Rough figures, taken from calculations and perturbed at random

Compound & Symmetry & System & Functional & Remark & Result \\
\hline
InGaZnO4 & P2/m & B migration by the interstitial mechanism, ordered crystalline, charge +3 & approximate r2SCAN & - & rate-limiting migration barrier (along [0 1 0]) 1.29 eV \\
Si2N2O & Cmc21 & vacancy on the O sublattice directly beside the Si monovacancy & approximate HSE06 & - & -1/-2 ionization level above the VBM 3.4 eV \\
monoclinic Ga2O3 & - & single Ge atom replacing Ga as a nearest neighbour of substitutional Fe on the Ga site & approximate HSE06 & - & +2/+1 charge-state transition energy above the VBM 0.22 eV \\
α-quartz SiO2 & - & Li at an interstitial site directly beside Mg occupying one Si site & approximate HSE06 & - & binding energy for Mg_Si(-1) + Li_i(+1) → Mg_Si–Li_i(0) 1.79 eV \\
rutile SnO2 & - & F on O's site next to N on O's site & approximate HSE06 & F_O–N_O(+5) may not be converged; the host may rearrange around F_O–N_O(+5) & transition level below conduction band (+5/+1) 2.3 eV \\
α-Al2O3 & - & C on O's site next to N on O's site & approximate HSE06 & - & location of ε(+1/0) above the valence band edge 3.22 eV \\
HfO2 & Pca21 & complex of a La atom occupying a Hf site and Mg replacing a Hf atom & approximate HSE06 & - & -1/-3 level, VBM-referenced 1.42 eV \\
wurtzite AlN & - & Li on Al's site next to Li on Al's site & approximate HSE06 & Li_Al–Li_Al(-4) may not be converged; Li_Al–Li_Al can rearrange into a lower defect & pair binding energy at total charge -4 -1.62 eV \\
wurtzite GaN & P63mc & Fe on Ga's site next to a vacancy of Ga & approximate HSE06 & - & complex binding energy with E_F at mid-gap -0.22 eV \\
monoclinic ZrO2 & - & Ga_Zr substitutional defect in the first coordination shell of Cl occupying one O site & approximate HSE06 & - & binding energy when E_F lies at the conduction band's bottom 1.8 eV \\
BAs & - & Hf on B moving with a neighbouring V_B [-2], zinc-blende & approximate r2SCAN & In r2SCAN the search met a form with two or more host atoms on other elements' sites, 1.5 eV under the path's top; In r2SCAN, at the lowest form, the triplet lies only +0.37 eV from the closed shell before it relaxes, and it has a path only in the smaller cell & migration energy (in all three dimensions) 3.2 eV \\
SiC & - & O in interstitial configuration [0], 4H & approximate r2SCAN & - & migration barrier (within the (0 0 1) plane) 3.1 eV \\
wurtzite ZnO & - & nearest-neighbour configuration of S occupying one O site and Ag occupying one Zn site & approximate HSE06 & Ag_Zn–S_O(+5) can rearrange into a lower defect; Ag_Zn–S_O(+5) has rearranged away from the named sites; the host may rearrange around Ag_Zn–S_O(+5); Ag_Zn–S_O(+5) may not be converged; the host may rearrange around S_O(+2) & pair binding energy for a Fermi level at the valence band's top 3.99 eV \\
β-Si3N4 & - & single C atom replacing N directly beside the P_Si substitutional defect & approximate HSE06 & - & transition level above valence band (+1/0) 1.02 eV \\
GaAs & F-43m & migration of interstitial Cl, zinc-blende, charge +1 & approximate r2SCAN & - & hopping barrier for long-range diffusion (in all three dimensions) 1.08 eV \\
ZrSiO4 & I41/amd & complex of a single La atom replacing Zr and one H atom in an interstitial position at nearest-neighbour separation & approximate HSE06 & - & location of ε(0/-2) above the valence band edge 4.87 eV \\